Machine-learning estimates, not calculations

Within ML-predicted HSE06, the Li interstitial next to one F atom in place of a host O atom in α-Al2O3 is found to have a charge-neutral pair binding energy of 2.5 eV.

The complex formed by vanadium on the Si site and vanadium on the Si site in 4H-SiC (P63mc) was studied in ML-predicted HSE06, where its association energy (energy cost of separating the pair) for vanadium_Si× + vanadium_Si× -> (vanadium_Si–vanadium_Si)× equals 0.48 eV.

Within estimated HSE06, interstitial H paired with an extra, interstitial Mn atom in diamond cubic Si (Fd-3m) is found to have a binding energy (attraction positive) for H_i(0) + Mn_i(+1) → H_i–Mn_i(+1) of 1.93 eV.

A nearest-neighbor pair of interstitial lithium and a carbon atom occupying an aluminum site in wurtzite AlN was studied in estimated HSE06 (remark: shallow levels aren't counted), where its thermodynamic charge transition level (+2/0) from the valence band equals 3.24 eV.

Within surrogate HSE06, the first-neighbour pair formed by Hf at a site normally held by Ga and a single Lu atom replacing Ga in monoclinic Ga2O3 is found to have a binding energy (positive if they attract) (Fermi level at mid-gap) of 0.07 eV.

Within ML-predicted r2SCAN, diffusing N interstitials in charge state +1 in hafnon, HfSiO4 is found to have a kinetic barrier to long-range diffusion of 1.89 eV.

Cl on N's site next to a vacancy of N in wurtzite GaN was studied in estimated HSE06, where its complex binding energy, Cl_N(+2) + v_N(+1) → Cl_N–v_N(+3) equals -0.58 eV.

Ti interstitial in charge state +3 in BeO (wurtzite) was studied in ML-estimated r2SCAN, where its activation energy for migration equals 1.95 eV.

The Fe_i defect with a single Cr atom replacing C as its nearest neighbour in C (Fd-3m) was studied in estimated HSE06 (remark: shallow levels aren't counted), where its transition level for -1/-2 relative to the VBM equals 5.17 eV.

Within ML-estimated HSE06, carbon on the scandium site next to a F_i interstitial in cubic Sc2O3 (remark: shallow levels aren't counted) is found to have a +1/0 ionization level above the VBM of 1.05 eV.

A complex of a Mg_Sn substitution and an extra, interstitial Co atom in rutile SnO2 was studied in ML-HSE06 (remark: shallow levels aren't counted), where its thermodynamic charge transition level (+2/+1) from the valence band equals 0.18 eV.

Iron replacing a hafnium atom beside carbon on the oxygen site in HfZrO4 (Pc) (an ordered alloy) was studied in ML-estimated HSE06, where its neutral-state association energy equals 4.08 eV.

Within ML-estimated HSE06, a C atom at an interstitial site beside a B atom occupying a Si site in SiGe, ordered as zinc blende (the real alloy is random) is found to have a neutral binding energy of 1.45 eV.

Within ML-predicted HSE06, the C_O-W_Hf complex in monoclinic HfO2 (P21/c) is found to have a complex binding energy for total charge -1 of 2 eV.

The nearest-neighbour pair of an interstitial Cu atom and an extra O atom between lattice sites in alpha-quartz SiO2 was studied in ML-HSE06, where its neutral complex dissociation energy equals 4.77 eV.

Within surrogate HSE06, an Al_In substitution next to substitutional N on the O sublattice in InGaZnO4 (P2/m) (an ordered alloy) (remark: shallow levels aren't counted) is found to have an energy of the +5/+4 transition above the valence band top of 0.31 eV.

F_O with a neighbouring V_O in the +1 charge state in TiO2 (P42/mnm) (rutile) was studied in ML-HSE06, where its diffusion barrier equals 1.94 eV.

The 1NN complex of interstitial Be with Li at an interstitial site in h-BN (P63/mmc) was studied in ML-estimated HSE06, where its neutral complex dissociation energy equals 0.98 eV.

Within surrogate HSE06, Ca substituting for Y next to Mn at an Y site in bixbyite Y2O3 is found to have a binding energy (positive if they attract) (Ca_Y(-1) + Mn_Y(-1) → Ca_Y–Mn_Y(-2)) of -0.12 eV.

Within ML-r2SCAN, In interstitial with charge +1 in WSe2 (bulk 2H) is found to have an energy barrier for diffusion (excluding formation) of 1.53 eV.

Within ML-predicted HSE06, the nearest-neighbour configuration of substitutional Sn on the Ge site and interstitial F in diamond-cubic Ge (Fd-3m) is found to have a pair binding energy at total charge -1 of -0.01 eV.

Within ML-r2SCAN, N on the As site paired with a As vacancy with charge +1 in AlAs (F-43m) (zinc-blende) is found to have a migration barrier of 2.68 eV.

The Li_Mo-S_Mo pair in 2H-MoS2 (P63/mmc) was studied in estimated HSE06 (remark: shallow levels aren't counted), where its transition level above valence band (0/-1) equals 0.3 eV.

Within ML-estimated HSE06, W on the Zr sublattice next to the Cl-on-O substitution in m-ZrO2 (remark: shallow levels aren't counted) is found to have a transition level above valence band (0/-1) of 4.74 eV.